compound; space group; method; maximum plasma frequency [eV]
Ge3RuTa4; Pmmm; ML-DFT (r2SCAN); 4.4
AgPd5Zn4; P4/mmm; ML-DFT (r2SCAN); 7.1
Cu2O10Pt4TbV; P63mc; ML-r2SCAN+U; 1.3
AgBaMgPd2; Imm2; ML-DFT (r2SCAN); 4.7
LaNb2PtSb2; P-1; ML-DFT (r2SCAN); 2.7
As4La3Y; Cmmm; ML-r2SCAN+rVV10; 0.6
Cu5Fe2V; Fmm2; ML-DFT (r2SCAN); 4.4
MoTa4; I4/m; ML-DFT (r2SCAN); 7.0
CuIrF5; Imm2; ML-DFT (r2SCAN); 2.0
Rh3Sc2SnY3; Immm; ML-DFT (r2SCAN); 3.2
Ca2Pd6InGa; C2/m; ML-DFT (r2SCAN); 4.4
TaAlSi; Pnma; ML-DFT (r2SCAN); 3.9